# Estimates from a network trained on simulations for materials that may not exist (not first-principles results)

Task: estimate the ML-r2SCAN+rVV10 result for Sr₃Al₄Ga₂As₈ (space group Pc).
Answer: mh* along c 0.6 mₑ

Q: What does ML-r2SCAN give for Ta₂Zn₂Ga₅Ge₄C (space group P4/mbm)?
A: The resistivity–mean free path product along the worst axis is 31 ×10⁻¹⁶ Ω m².